Crystal & Space group & System & Method & Activation energy for migration [eV] \\
\hline
RuPt2 & P-3m1 & vacancy-mediated Pt self-diffusion, path: the easiest & ML-r2SCAN on a learned potential's paths & 1.4 \\